the junction between ZnTe₀.₆₈₇₅Se₀.₃₁₂₅ and Al₀.₇₅Ga₀.₂₅As₀.₃₁₂₅Sb₀.₆₈₇₅, (001) orientation, at the in-plane lattice constant of AlAs₀.₂₅Sb₀.₇₅ was studied in ML-HSE06 with spin–orbit coupling (remark: this method failed a lab check), where its valence band offset E_v(ZnSe₀.₃₁₂₅Te₀.₆₈₇₅) − E_v(Al₀.₇₅Ga₀.₂₅As₀.₃₁₂₅Sb₀.₆₈₇₅) equals -0.45 eV.

the junction between In₀.₈₇₅Ga₀.₁₂₅As₀.₅Sb₀.₅ and AlSb, (110) orientation, at the in-plane lattice constant of InAs was studied in ML-HSE06 with spin–orbit coupling (remark: this method failed a lab check), where its valence band offset E_v(In₀.₈₇₅Ga₀.₁₂₅As₀.₅Sb₀.₅) − E_v(AlSb) equals 0.26 eV.